# Machine-learning estimates for real and hypothetical materials (not simulated directly)

compound & space group & case & functional & remark & acceptor ionization energy (0/-1) [eV] \\
\hline
Cu$_{2}$HfTe$_{2}$Se & C2/m & yttrium replacing hafnium & ML-r²SCAN with HSE06 band edges & further charges may be stable & 0.00 \\
calcium nitride fluoride & Fd$\bar{3}$m & carbon replacing nitrogen & ML-hybrid DFT (HSE06) & further charges may be stable & 2.06 \\
CuZn$_{2}$GaSe$_{4}$ & I$\bar{4}$2m & copper-on-zinc antisite defect & ML-DD-RSH-CAM & further charges may be stable & 1.19 \\
calcium pyroniobate & P2$_{1}$/c & silicon replacing niobium & ML-hybrid DFT (HSE06) & further charges may be stable & 1.22 \\
ZnGeAsN & Cc & Li on Zn's site & ML-DD-RSH-CAM & further charges may be stable & 0.04 \\
copper vanadium telluride & P$\bar{4}$3m & magnesium replacing copper & ML-r²SCAN+rVV10 with HSE06 band edges & further charges may be stable & 0.66 \\
Ag$_{2}$Y$_{2}$TeS$_{3}$ & C2 & vacant tellurium site & ML-DD-RSH-CAM & further charges may be stable & 1.90 \\
Ca2Al2Hf2O9 & Pbcn & Li on Ca's site & ML-DD-RSH-CAM & further charges may be stable & 2.36 \\
NaTbS2 & R-3m & N on S's site & ML-DD-RSH-CAM & further charges may be stable; 4f levels left out & 1.27 \\
S & P3121 & F on S's site & ML-hybrid DFT (HSE06) & further charges may be stable & 1.35 \\
VOF3 & P21/c & interstitial F & ML-hybrid DFT (HSE06) & further charges may be stable & 3.30 \\
Zn$_{2}$BeS$_{3}$ & Imm2 & interstitial sulfur & ML-hybrid DFT (HSE06) & further charges may be stable & 2.73 \\
Zn$_{3}$SiGe$_{2}$Sb$_{6}$ & C2/c & antimony-on-germanium antisite defect & ML-r²SCAN+rVV10 with HSE06 band edges & further charges may be stable & 0.59 \\
Fr2Zr(PO4)2 & P-3m1 & C on O's site & ML-r²SCAN with HSE06 band edges & further charges may be stable & 3.59 \\
AgIn3P2Se2 & P-4m2 & F on Se's site & ML-r²SCAN+rVV10 with HSE06 band edges & further charges may be stable & 0.91 \\
SrY$_{2}$Si$_{3}$O$_{10}$ & P$\bar{1}$ & carbon replacing oxygen & ML-r²SCAN with HSE06 band edges & further charges may be stable & 3.61 \\
Au$_{2}$Hf$_{2}$O$_{5}$ & C2/m & vacant gold site & ML-hybrid DFT (HSE06) & further charges may be stable & 0.20 \\
chalcopyrite silver gallium telluride & - & vacant silver site & ML-r²SCAN+rVV10 with HSE06 band edges & further charges may be stable & 0.03 \\
ScAl$_{3}$N$_{4}$ & Cm & nitrogen-on-aluminum antisite defect & ML-r²SCAN with HSE06 band edges & further charges may be stable & 2.72 \\
Ag$_{2}$InGaO$_{4}$ & P$\bar{3}$m1 & magnesium replacing indium & ML-r²SCAN with HSE06 band edges & further charges may be stable & 0.28 \\
Cs2SnF4 & Fmm2 & Sn on F's site & ML-hybrid DFT (HSE06) & further charges may be stable & 2.09 \\
MgZn$_{3}$S$_{4}$ & P$\bar{4}$3m & nickel replacing magnesium & ML-r²SCAN with HSE06 band edges & further charges may be stable & 2.59 \\
wurtz-kesterite copper zinc silicon sulfide & - & niobium replacing silicon & ML-r²SCAN with HSE06 band edges & further charges may be stable & 2.14 \\
Cs$_{4}$WS$_{5}$ & P2$_{1}$3 & vacant cesium site & ML-r²SCAN with HSE06 band edges & further charges may be stable & 0.89 \\